Estimated by a model fitted to DFT

ML-r2SCAN+rVV10 gives F-43m NbFeSb (110) on top of Fm-3m Li2S (110) a work of separation of 1.4 J/m².
ML-r2SCAN+rVV10 predicts that Pnma SrSnO3 (001) on top of C2/m Gd3BiO3 (100) has a work of separation of 2.1 J/m².
ML-r2SCAN+rVV10 gives Fm-3m Pt (100) on top of Cmcm ZrSi2 (021) a work of separation of 4.9 J/m².
ML-r2SCAN+rVV10 predicts that Fd-3m ScNi2 (110) on top of P63/mmc Zn (0001) has a work of separation of 3.2 J/m².
ML-r2SCAN+rVV10 gives Fm-3m TaC(100) on Fm-3m PbTe(100) (remark: this method failed a lab check: work of separation) a work of separation of 1 J/m².
ML-r2SCAN+rVV10 predicts that P-3m1 CaI2 (0001) on top of R-3m GaGeTe (0001) has a work of separation of 0.2 J/m².
ML-r2SCAN+rVV10 gives P4/mmm NbRu (101) on top of Im-3m Li (100) a work of separation of 2.1 J/m².
ML-r2SCAN+rVV10 predicts that Fd-3m LuIr2(110) on P2/c Lu2WO6(001) (remark: this method failed a lab check: work of separation) has a work of separation of 2.7 J/m².
ML-r2SCAN+rVV10 predicts that P63/mmc Zr2InN (0001) on top of R-3m MoB2 (10-14) has a work of separation of 4.6 J/m².
ML-r2SCAN+rVV10 gives Pmn21 WTe2 (001) on top of I4/mcm Co2B (110) a work of separation of 1.8 J/m².
ML-r2SCAN+rVV10 gives P21/m ZrTe3 (10-1) on top of P43212 Cu2S (100) (remark: this method failed a lab check: work of separation) a work of separation of 0.6 J/m².
ML-r2SCAN+rVV10 predicts that Fm-3m TmN (100) on top of P-3m1 BaMg2Bi2 (0001) has a work of separation of 0.9 J/m².
ML-r2SCAN+rVV10 predicts that I-42d CuAlTe2 (110) on top of R-3m CuAlO2 (01-12) has a work of separation of 0.8 J/m².
ML-r2SCAN+rVV10 gives Pnma SrHfO3 (001) on top of F-43m BAs (110) a work of separation of 1.9 J/m².
ML-r2SCAN+rVV10 predicts that Fd-3m Ge (100) on top of Fm-3m Na2O (111) has a work of separation of 0.5 J/m².
ML-r2SCAN+rVV10 gives Au (001) deposited on WO2 (100) (tugarinovite structure) (remark: this method has passed no lab check, and failed one on pairs that react) a work of separation of 1.5 J/m².
ML-r2SCAN+rVV10 predicts that Fm-3m VN (100) on top of P63/mmc K3Sb (10-10) (remark: this method failed a lab check: work of separation) has a work of separation of 0.3 J/m².
ML-r2SCAN+rVV10 gives Pa-3 RuS2(100) on P-4m2 InGaP2(001) [zincblende (100)] a work of separation of 1.5 J/m².
ML-r2SCAN+rVV10 gives Fm-3m SnF3 (100) on top of Fm-3m NaCl (100) a work of separation of 0.3 J/m².
ML-r2SCAN+rVV10 gives I4/mcm W5Si3(101) on I4/mmm TiGa3(101) a work of separation of 4.2 J/m².
ML-r2SCAN+rVV10 gives Fm-3m Ag (111) on top of P-3c1 Mg4Ta2O9 (0001) (remark: this method failed a lab check: work of separation) a work of separation of 0.8 J/m².
ML-r2SCAN+rVV10 predicts that P6/mmm ZrB2(0001) on P-6m2 MoP(10-10) has a work of separation of 4.7 J/m².
ML-r2SCAN+rVV10 predicts that P21/c MoO2 (010) on top of P63/mmc Ti3Al (0001) has a work of separation of 4.2 J/m².
ML-r2SCAN+rVV10 gives F-43m ZnSe(110) on Ia-3 Pr2O3(110) a work of separation of 1.2 J/m².